Estimates for ideal, clean interfaces

Formula & Method & Remark & Ideal work of separation [J m-2] \\
\hline
PtCoO$_2$ (0001) (R$\bar{3}$m)/Pd$_3$Sn (110) (Pm$\bar{3}$m) & ML-r2SCAN+rVV10 & - & 4.1 \\
P-3m1 MgAl2C2(0001) on I4/mmm Bi2O2Te(101) & ML-r2SCAN+rVV10 & - & 0.9 \\
Rb$_2$S (110) (Fm$\bar{3}$m)/Si$_3$Ge (112) (P$\bar{4}$m2) [diamond structure (110)] & ML-r2SCAN+rVV10 & - & 1 \\
HfMo$_2$ (111) (Fd$\bar{3}$m)/CaMg$_2$Sb$_2$ (0001) (P$\bar{3}$m1) & ML-r2SCAN+rVV10 & this method failed a lab check: work of separation & 2.4 \\
YGe$_3$ (010) (Cmcm)/Pt (111) (Fm$\bar{3}$m) & ML-r2SCAN+rVV10 & - & 4 \\
TaP (101) (I4$_1$md)/SrSe (100) (Fm$\bar{3}$m) & ML-r2SCAN+rVV10 & this method failed a lab check: work of separation & 0.8 \\
W (110)–MoO$_2$ (010) interface & ML-r2SCAN+rVV10 & this method has passed no lab check, and failed one on pairs that react & 3.3 \\
LaRu$_2$ (111) (Fd$\bar{3}$m)/MgF$_2$ (101) (P4$_2$/mnm) & ML-r2SCAN+rVV10 & this method failed a lab check: work of separation & 0.9 \\
HoTl (111) (Pm$\bar{3}$m)/HfB$_2$ (0001) (P6/mmm) & ML-r2SCAN+rVV10 & - & 3.8 \\
Hf$_3$Si$_2$ (111) (P4/mbm)/SrSn (001) (Cmcm) & ML-r2SCAN+rVV10 & - & 1.7 \\
CoPt (101) (P4/mmm)/CaO$_2$ (001) (I4/mmm) & ML-r2SCAN+rVV10 & this method failed a lab check: work of separation & 3.3 \\
CuPd (110)–Ni$_2$Si (101) interface & ML-r2SCAN+rVV10 & this method has passed no lab check, and failed one on pairs that react & 3.8 \\
Pm-3n V3Ge(110) on Fd-3m Ag2MoO4(110) & ML-r2SCAN+rVV10 & this method failed a lab check: work of separation & 3.6 \\
LiPd (10$\bar{1}$1) (P$\bar{6}$m2)/CuAl$_2$ (101) (I4/mcm) & ML-r2SCAN+rVV10 & - & 2.7 \\
Co$_2$MnGa (110) (Fm$\bar{3}$m)/InGaSb$_2$ (100) (P$\bar{4}$m2) [zincblende (110)] & ML-r2SCAN+rVV10 & this method failed a lab check: work of separation & 1.8 \\
Ag (100) (Fm$\bar{3}$m)/MgPd (111) (Pm$\bar{3}$m) & ML-r2SCAN+rVV10 & - & 2.3 \\
TaNi$_3$ (010) (Pmmn)/Fe$_3$Al$_2$Si$_4$ (001) (Cmcm) & ML-r2SCAN+rVV10 & - & 5 \\
WB$_2$ (0001) (P6$_3$/mmc)/Lu (10$\bar{1}$0) (P6$_3$/mmc) & ML-r2SCAN+rVV10 & - & 4.1 \\
LaTaO$_4$ (001) (P2$_1$/c)/Si$_3$N$_4$ (10$\bar{1}$0) (P6$_3$/m) & ML-r2SCAN+rVV10 & - & 2.1 \\
R-3 CaSnO3(10-14) on Amm2 BaTiO3(010) & ML-r2SCAN+rVV10 & - & 1.7 \\
NbTe$_4$ (111) (P4/mcc)/ZrN (100) (Fm$\bar{3}$m) & ML-r2SCAN+rVV10 & - & 1.3 \\
HfZrO$_4$ (001) (P2$_1$) [ferroelectric hafnia (100)]/PbF$_2$ (110) (Fm$\bar{3}$m) & ML-r2SCAN+rVV10 & - & 0.8 \\
P21/c Ag2SiS3(001) on Aea2 Si2CN4(100) & ML-r2SCAN+rVV10 & - & 0.5 \\
PbTe (100) (Fm$\bar{3}$m)/InGaSb$_2$ (001) (P$\bar{4}$m2) [zincblende (100)] & ML-r2SCAN+rVV10 & - & 0.7 \\